At the ML-r2SCAN+rVV10 level, B12H7LaN2O7 (space group Imm2, No. 44) shows a hydrostatic bulk modulus of 48 GPa. At the ML-r2SCAN+rVV10 level, Sr2La2Ag2SeS3O2 (space group Cmcm, No. 63) shows a hydrostatic bulk modulus of 64 GPa.